Compound & Space group & Method & Cohesive energy [eV per atom] \\
\hline
potassium thallium chloride (K$_{2}$TlCl$_{5}$) & Pnma & ML-r²SCAN+rVV10 & 3.00 \\